Machine-learning estimates, not calculations

With ML-r2SCAN+rVV10, we obtain for the cubic Fe(111)/hexagonal Ti2AlC(0001) interface a work per unit area to separate the interface into two free surfaces of 4.18 J m-2. With ML-r2SCAN+rVV10, we obtain for the tetragonal Nb3Si2(110)/cubic KZnF3(110) interface (remark: this method failed a lab check: work of separation) a work per unit area to separate the interface into two free surfaces of 1.68 J m-2. Calculations on the cubic ZrMo2(111)/orthorhombic Sr2Si(100) interface with ML-r2SCAN+rVV10 (remark: this method failed a lab check: work of separation) yield a work per unit area to separate the interface into two free surfaces of 2 J m-2. Calculations on the zircon-type CaCrO4(100)/cubic CdTe(110) interface with ML-r2SCAN+rVV10 yield a work per unit area to separate the interface into two free surfaces of 0.49 J m-2. With ML-r2SCAN+rVV10, we obtain for Pt(001)/CrB-type TaB(101) (remark: this method has passed no lab check, and failed one on pairs that react) a reversible work per unit area to separate the interface into two free surfaces of 4.85 J m-2. With ML-r2SCAN+rVV10, we obtain for Ir(001)/C(110) (diamond type) (remark: this method failed its lab check) a reversible work per unit area to separate the interface into two free surfaces of 4.91 J m-2. Calculations on P63/mmc MnAs(10-10) on Cmc21 Bi2GeO5(100) with ML-r2SCAN+rVV10 (remark: this method failed a lab check: work of separation) yield a work per unit area to separate the interface into two free surfaces of 1.31 J m-2. With ML-r2SCAN+rVV10, we obtain for the orthorhombic Ni2Ge(001)/cubic Co2MnSi(211) interface a work per unit area to separate the interface into two free surfaces of 4.48 J m-2.